Source of all values: a machine-learned model estimating the named method's output, not calculations or measurements. Some random noise has been added.

Here the relaxed interfacial work of separation for TiN(001) bonded to OsO2(110) with 5.0e14 C atoms per square centimetre in between (remark: this method has passed no lab check, and failed one on pairs that react) is given by ML-r²SCAN+rVV10 as 3.4 J/m².
The ML-r2SCAN relaxed work of adhesion for a layer of Sn(100) on a substrate of corundum-type Al2O3(0001) with 11.9 atoms/nm² of S sandwiched between them (remark: not checked against measurements) is 0.2 J/m².
System: Al-terminated V2AlC(0001) covered first with 11.3 atoms/nm² of S and then with Bi(0001) (remark: not checked against measurements); functional: ML-r2SCAN; work of adhesion (energy per area to part the interface into relaxed surfaces, leaving the impurity where the energy is lower): 0.28 J/m².
With the ML-r2SCAN functional, the work of separation after relaxation for an interface holding N at 1/2 monolayer coverage between Cr(110) and TiB(101) (remark: not checked against measurements) works out to 3.6 J/m².
The ML-r2SCAN data give the relaxed separation energy per unit area for Sb(0001) bonded to Pd2Si(11-21) with a sheet density of 6.6e14 Al atoms per cm² in between (remark: not checked against measurements) as 0.8 J/m².
For Cr(110) deposited over 5.4 Ti atoms per square nanometre on MgO(110) (remark: not checked against measurements), the ML-r2SCAN relaxed separation work (lower of the values for leaving the impurity on the film or on the substrate) is about 2.93 J/m².
When an overlayer of Cu(111) on NiSi(011) with 9.8e14 C atoms per square centimetre at the buried interface (remark: not checked against measurements) is treated with ML-r2SCAN, the film-substrate work of separation (including relaxation, with the impurity remaining on the surface where it is more stable) is 1.87 J/m².
